Estimated by a model fitted to DFT

Compound; Method; Remark; Work of separation [J/m²]
orthorhombic Ag3Sn(001)/rhombohedral CuAlO2(11-20) stack; ML-estimated r²SCAN+rVV10; this method failed a lab check: work of separation; 0.8
Cu3Au(111) on V-ended V3Si(111) (A15 structure); ML-estimated r²SCAN+rVV10; this method has passed no lab check, and failed one on pairs that react; 3.47
Fm-3m Pt(110) on R-3m NaLuS2(10-14); ML-estimated r²SCAN+rVV10; this method failed a lab check: work of separation; 2.14
L12 TmIn3(100)/tetragonal BPO4(100) stack; ML-estimated r²SCAN+rVV10; this method failed a lab check: work of separation; 0.86
orthorhombic HfSi(001)/β-Ta2N(10-10) stack; ML-estimated r²SCAN+rVV10; -; 2.98
orthorhombic Cu3Sn(100)/ε-ZnO2H2(010) stack; ML-estimated r²SCAN+rVV10; this method failed a lab check: work of separation; 1.13
trigonal TiTe2(0001)/cubic ZrMo2(100) stack; ML-estimated r²SCAN+rVV10; -; 1.91
C2/m NiPS3(001) on P-3m1 Ba5Nb4O15(0001); ML-estimated r²SCAN+rVV10; -; 0.46
Ni(001)/Bi2O3(−101) (bismite type) stack; ML-estimated r²SCAN+rVV10; this method failed a lab check: a work of adhesion's change between two substrates; 1.41
orthorhombic WTe2(001)/hexagonal Ti2GaC(10-10) stack; ML-estimated r²SCAN+rVV10; -; 0.79
Fm-3m ErSb(100) on Pnma IrSi(101); ML-estimated r²SCAN+rVV10; -; 1.77
quartz-type AlAsO4(0001)/cubic K2SiF6(111) stack; ML-estimated r²SCAN+rVV10; -; 0.6
Fm-3m PmPo(100) on Pnma GaO2H(100); ML-estimated r²SCAN+rVV10; this method failed a lab check: work of separation; 1
tetragonal Y2BiO2(001)/orthorhombic FeB(210) stack; ML-estimated r²SCAN+rVV10; -; 2.71
Fd-3m ScNi2(100) on Fm-3m Co2FeAl(111); ML-estimated r²SCAN+rVV10; -; 4.23
TiAl(101)/BeO(11−20) (wurtzite type) stack; ML-estimated r²SCAN+rVV10; this method failed a lab check: a work of adhesion's change between two substrates; 0.95